Properties predicted by machine learning for possibly hypothetical materials (not first-principles results).

[ML-r2SCAN+rVV10] body-centered cubic K(111)/hexagonal SrIn2P2(0001) (remark: this method failed a lab check): work of interfacial separation = 1.1 J m-2